According to ML-r2SCAN, amorphous Hf65Al30Zr5 oxide (remark: a learned potential made the glass) has a static dielectric constant ε_0 of 17.
According to ML-r2SCAN, colquiriite-type CoCaLiF6 has a static relative permittivity of 6.5.
At the ML-r2SCAN level, the interface between crystalline TaPdN2 and a-Al2O3, interfacial oxygen 4.5 nm⁻² (remark: a learned potential made the glass; this method failed a lab check) shows a Φ_m,eff of 5.2 eV.
At the ML-r2SCAN+rVV10 level, ZnPa3Zr7 in No. 164 shows an estimated energy band gap of 0.0 eV.